ML-r2SCAN meta-GGA predicts that Re₂₁Sc₁₂Si₁₈TaW₇ (Pmm2) has a bulk modulus of 230 GPa.
ML-r2SCAN meta-GGA predicts that AgBa₄Pd₃ (Pm) has a bulk modulus of 31 GPa.